A fitted model's guesses for possibly hypothetical materials (not calculations).

ML-DFT (r2SCAN) predicts that Ce₄Te₄Se₃ in R3m, no. 160 has a plasma frequency of 0.58 eV.
ML-DFT (r2SCAN) gives LaCoRuGe₂ in I4̄m2, no. 119 a plasma frequency of 3.53 eV.
ML-DFT (r2SCAN) predicts that MgPdCuGe in F4̄3m, no. 216 has a plasma frequency of 6.71 eV.
ML-DFT (r2SCAN) predicts that Sc₁₅Zn₃Ga₄₁Ge in Pmn2₁, no. 31 has a plasma frequency of 3.30 eV.
ML-DFT (r2SCAN) gives Cr₆AlSn in R3̄, no. 148 a plasma frequency of 1.80 eV.
ML-DFT (r2SCAN) predicts that Ti5Al4RhAu3 in I4/mmm has a plasma frequency of 2.80 eV.
ML-DFT (r2SCAN) predicts that Sc3Si2Sn2Ir2Au4 in Pnma has a plasma frequency of 2.73 eV.
ML-DFT (r2SCAN) predicts that Ta₃Si₆B₆W₂ in Immm, no. 71 has a plasma frequency of 3.61 eV.
ML-DFT (r2SCAN) predicts that Sc₆AgZn₃ in P2₁/m, no. 11 has a plasma frequency of 1.59 eV.
ML-DFT (r2SCAN) predicts that MoVRh in Amm2 has a plasma frequency of 3.51 eV.
ML-DFT (r2SCAN) gives Ti₂TaIr₈ in C2/m, no. 12 a plasma frequency of 3.46 eV.
ML-DFT (r2SCAN) gives Mn₃Pd₅ in Pmm2, no. 25 a plasma frequency of 3.54 eV.
ML-r2SCAN+rVV10, from the Fermi surface predicts that LuNb₄Se₈ in P6₃/mmc, no. 194 has a mean plasma frequency of 1.53 eV.
ML-DFT (r2SCAN) gives Sr₃AgIn in Cmcm, no. 63 a plasma frequency of 2.88 eV.
ML-DFT (r2SCAN) predicts that LuNiSi in Pnma, no. 62 has a plasma frequency of 3.75 eV.
ML-DFT (r2SCAN) predicts that Zr₄TaC₅ in I4/m, no. 87 has a plasma frequency of 4.72 eV.
ML-DFT (r2SCAN) gives Sc₂Rh₃ in Fdd2, no. 43 a plasma frequency of 2.58 eV.
ML-DFT (r2SCAN) predicts that Pd₅AlB₂ in Immm, no. 71 has a plasma frequency of 4.59 eV.
ML-DFT (r2SCAN) predicts that Ca₂PdNi in Fm3̄m, no. 225 has a plasma frequency of 3.28 eV.
ML-DFT (r2SCAN) gives Ca₄SiN₂Mg in P6̄m2, no. 187 a plasma frequency of 2.83 eV.
ML-r2SCAN+rVV10 predicts that Ga₃S₄ in R3̄m, no. 166 has a plasma frequency of 3.49 eV.
ML-DFT (r2SCAN) gives BaZn₃Ge in I4mm, no. 107 a plasma frequency of 4.53 eV.
ML-r2SCAN+rVV10, from the Fermi surface predicts that ScP in Fm3̄m, no. 225 has a mean plasma frequency of 2.71 eV.
ML-DFT (r2SCAN) gives NiPtIn₂ in P4/mmm, no. 123 a plasma frequency of 6.92 eV.
ML-DFT (r2SCAN) predicts that ScTi₈V₂Ni₆Pd in C2, no. 5 has a plasma frequency of 1.73 eV.
ML-DFT (r2SCAN) gives Ta₂Mn₃AlNi₉Ag₉ in I4/mmm, no. 139 a plasma frequency of 3.38 eV.
ML-DFT (r2SCAN) gives FGa₃ in I4/mmm, no. 139 a plasma frequency of 6.24 eV.
ML-r2SCAN+rVV10 gives Ba₂BeSbTe₅ in Cmc2₁, no. 36 a plasma frequency of 1.79 eV.
ML-DFT (r2SCAN) gives Pd₄SiB in C2/c, no. 15 a plasma frequency of 4.60 eV.
ML-DFT (r2SCAN) gives Ga₂CoGe₉ in P4/mmm, no. 123 a plasma frequency of 4.59 eV.
ML-DFT (r2SCAN) gives IrVNi₄Al₂ in P4/mmm, no. 123 a plasma frequency of 3.11 eV.
ML-DFT (r2SCAN) gives TiFe₂ZnC₂ in C2/m, no. 12 a plasma frequency of 2.27 eV.